ML estimates for real and hypothetical materials (not first-principles results)

[ML-HSE06 with spin-orbit coupling where it matters, averaged at 300 K, over all directions] Zn2NCl (#33): mean hole mass in HSE06 = 2.01 mₑ
[ML-r2SCAN] NaBaTa2O6Cl (#74): hole mass = 2.48 m_e
[ML-r2SCAN+U] Sr2Gd2BaMnO8 (P-1): hole mass = 3.5 m_e
[ML-r2SCAN+rVV10] La3Ho3Al2Se6S6 (#64): hole mass = 0.95 m_e
[ML-r2SCAN+rVV10] Si30H22F10P2O4 (P-1): hole mass = 1.99 m_e
[ML-r2SCAN+rVV10] Mg2GaAgPbSe3S2 (#8): hole mass = 0.70 m_e
[ML-r2SCAN] BaZnTh2N4 (#63): hole mass = 1.40 m_e
[ML-r2SCAN+rVV10, without spin-orbit coupling, averaged at 300 K, over all directions] NaGaSe2 (#122): mean hole mass = 0.64 mₑ
[ML-r2SCAN+U] BaMn(PO4)2 (#147): hole mass = 4.0 m_e
[ML-r2SCAN] LiTlSO4 (#44): hole mass = 2.46 m_e
[ML-r2SCAN] BaCa2CdF8 (#2): hole mass = 7.7 m_e
[ML-r2SCAN] Ba3MgHfWO9 (#186): hole mass = 3.21 m_e
[ML-r2SCAN+rVV10] Cs2SnBrCl3 (#107): hole mass = 0.204 m_e
[ML-r2SCAN+rVV10] KLu2HgAsS6 (#2): hole mass = 1.69 m_e
[ML-r2SCAN+rVV10] Li2MgScSb3Se5S3 (#2): hole mass = 0.59 m_e
[ML-r2SCAN+rVV10, without spin-orbit coupling, averaged at 300 K, over all directions] SrSm3Tl3Cu2Se8 (#2): mean hole mass = 0.86 mₑ